Estimates for ideal, clean interfaces

| Formula | Method | Remark | Work of separation (WoS) [J/m^2] |
|---|---|---|---|
| Mo (110) on NbO (110) | surrogate r2SCAN+rVV10 | this method has passed no lab check, and failed one on pairs that react | 3.64 |